Estimates for ideal, clean interfaces

We ran ML-estimated r²SCAN+rVV10 on P42/nmc HfO2(101) on P63mc CdSe(10-10) and found that its work of separation W_sep is 0.51 J/m2.
When TiN (100) on top of MgPd (111) is calculated with ML-estimated r²SCAN+rVV10, the work of separation W_sep is 1.75 J/m2.
We ran ML-estimated r²SCAN+rVV10 on Ni3S2 (10-11) on top of NbPd3 (001) and found that its work of separation W_sep is 3.24 J/m2.
We ran ML-estimated r²SCAN+rVV10 on Zn (0001) on top of AlF3 (0001) (remark: this method failed a lab check: work of separation) and found that its work of separation W_sep is 0.23 J/m2.